These calculated values have been blurred a little, so none is exact

At the approximate HSE06 level, the (Si_Hf–La_Hf) defect complex in ZrHfO₄ [Pc] (atomically ordered alloy) (remark: La_Hf–Si_Hf(-1) can rearrange into a lower defect) shows an Eb (positive means attraction) for La_Hf′ + Si_Hf× → (La_Hf-Si_Hf)′ of 0.69 eV.
At the approximate HSE06 level, the (V_As–Se_As) defect complex in zinc-blende GaAs (remark: the host may rearrange around Se_As–v_As(0); Se_As–v_As can rearrange into a lower defect; v_As can rearrange into a lower defect) shows an Eb (positive means attraction) for Fermi energy at mid-gap of 0.17 eV.
At the approximate HSE06 level, the (V_Al–Hf_Al) defect complex in rhombohedral AlLaO₃ [R3̄c] shows an Eb (positive means attraction) for Hf_Al• + V_Al′′′ → (Hf_Al-V_Al)′′ of 0.13 eV.
At the approximate HSE06 level, La on Hf's site next to P on Si's site in HfSiO4 [I41/amd] shows an Eb (positive means attraction) for La_Hf× + P_Si• → (La_Hf-P_Si)• of -0.05 eV.
At the approximate HSE06 level, S on N's site next to S on N's site in wurtzite AlN [P63mc] shows an Eb (positive means attraction) for S_N• + S_N• → (S_N-S_N)•• of -1.03 eV.
According to approximate HSE06, the (N_O–Al_Zn) defect complex in ZnGaInO₄ [P2/m] (atomically ordered alloy) (remark: Al_Zn–N_O(+5) has rearranged away from the named sites; Al_Zn–N_O(+5) may not be converged; the host may rearrange around Al_Zn–N_O(+5); N_O(+4) may not be converged) has an Eb (positive means attraction) for Al_Zn• + N_O•••• → (Al_Zn-N_O)••••• of -2.61 eV.
At the approximate HSE06 level, the (Gaᵢ–As_N) defect complex in α-GaN shows an Eb (positive means attraction) for Fermi energy at mid-gap of 0.73 eV.
At the approximate HSE06 level, the (C_O–C_O) defect complex in ferroelectric orthorhombic HfO₂ (remark: a level of C_O–C_O may be missing) shows an Eb (positive means attraction) for C_O× + C_O• → (C_O-C_O)• of 5.29 eV.
According to approximate HSE06, the (Zn_Si–Te_Si) defect complex in c-Si has an Eb (positive means attraction) for Fermi energy at mid-gap of 2.16 eV.
According to approximate HSE06, the (V_Ge–S_Ge) defect complex in diamond-cubic Ge [Fd3̄m] has an Eb (positive means attraction) for Fermi energy at the conduction band edge of 2.37 eV.
According to approximate HSE06, the (Ti_Si–C_N) defect complex in β-Si₃N₄ has an Eb (positive means attraction) for C_N′ + Ti_Si′ → (C_N-Ti_Si)′′ of -0.91 eV.
According to approximate HSE06, C on O's site next to F on O's site in monoclinic ZrO2 [P21/c] has an Eb (positive means attraction) for C_O′′ + F_O• → (C_O-F_O)′ of 0.4 eV.